Formula  Method  Specific interfacial energy [J m⁻²]
NbNi3 contact to ZnS (001)  ML-DFT-r2SCAN  1.13
Y2Au on AlAs(001)  ML-DFT-r2SCAN  -0.77